Predictions of a model fitted to DFT for known or invented materials

We ran ML-r2SCAN meta-GGA on SrCo₈P₄ (I4/m, No. 87) and found that its plasma energy is 2.07 eV.
We ran ML-r2SCAN meta-GGA on Pt₄AuIn (P2₁/m, No. 11) and found that its plasma energy is 4.62 eV.
When Zr₂MnIr (P4/mmm, No. 123) is calculated with ML-r2SCAN meta-GGA, the plasma energy is 3.95 eV.
When La2Sc2Cu2As5 (R-3m) is calculated with ML-r²SCAN+rVV10, the plasma energy is 2.81 eV.
We ran ML-r2SCAN meta-GGA on Dy₃NiSn₃Pt₂ (Pmmn, No. 59) and found that its plasma energy is 3.10 eV.
We ran ML-r2SCAN meta-GGA on Y₄Zn₃Mo (Pm, No. 6) and found that its plasma energy is 2.24 eV.
We ran ML-r²SCAN+rVV10 on Sr₃BiS₄ (I4/mmm, No. 139) and found that its plasma energy is 4.09 eV.
We ran ML-r2SCAN meta-GGA on MnIr₅ (C2/m, No. 12) and found that its plasma energy is 4.66 eV.